Q: What does ML-GGA-PBEsol give for TcMo2P(201) surface in P4_2/mmc?
A: The work function is 4.5 eV.